These calculated values have been blurred a little, so none is exact.

The approximate HSE06 prediction for the interfacial segregation energy (Si bulk reference) of Pb in place of Ge or Si at the interface of Si0.5Ge0.5 on Si(001) (1.69×10¹⁴ per cm²) (remark: the alloy is an ordered stand-in) is about 0.0 eV.
Estimated energy of segregation to the interface from within In0.5Ga0.5As for Bi in place of As or P at the interface of In0.5Ga0.5As on InP(001) (0.72×10¹⁴ per cm²) (approximate r2SCAN): about 0.02 eV.
If you need the interfacial segregation energy (Ge bulk reference) for O_i at the Ge/Si0.25Ge0.75(001) heterointerface (impurity sheet density 1.59×10¹⁴ cm⁻²) (remark: the alloy is an ordered stand-in), approximate r2SCAN gives -1.82 eV.
For a system consisting of the GaAs/Ge(110) heterojunction with O incorporated interstitially at the interface (impurity sheet density 1.46×10¹⁴ cm⁻²), the approximate HSE06 interfacial segregation energy (Ge bulk reference) is about -0.20 eV.
Q: What is the approximate r2SCAN interfacial segregation energy (Si bulk reference) for the Si0.5Ge0.5/Si(111) heterojunction with Ga on an interfacial Ge or Si site (impurity sheet density 0.65×10¹⁴ cm⁻²) (remark: the alloy is an ordered stand-in)? A: -0.19 eV.
Using approximate HSE06, we find that the energy of segregation to the interface from within Al0.5Ga0.5As for the Mg-on-Al or Mg-on-Ga substitutional defect at the interface of Al0.5Ga0.5As on (001) GaAs (impurity sheet density 1.56×10¹⁴ cm⁻²) is -0.01 eV.
Next is Ge replacing Al, Ga or In at the interface of In0.5Al0.5P grown on (001) In0.5Ga0.5P (impurity sheet density 1.55×10¹⁴ cm⁻²), where approximate r2SCAN puts the energy of segregation to the interface from within In0.5Ga0.5P at 0.1 eV.
For the Sb-on-As or Sb-on-P substitutional defect at the interface of In0.5Ga0.5As on (001) InP (impurity sheet density 1.43×10¹⁴ cm⁻²), the energy of segregation to the interface from within In0.5Ga0.5As expected from approximate HSE06 is about 0.1 eV.
Result for the Si0.75Ge0.25/Si(001) heterojunction with F incorporated interstitially at the interface (impurity sheet density 1.69×10¹⁴ cm⁻²) (remark: the alloy is an ordered stand-in), approximate r2SCAN level, energy of segregation to the interface from within Si0.75Ge0.25: 0.01 eV.
[approximate r2SCAN] The energy of segregation to the interface from within In0.25Ga0.75N for Se in place of N at the interface of In0.25Ga0.75N on GaN(0001) (2.85×10¹⁴ per cm²) is -0.17 eV.
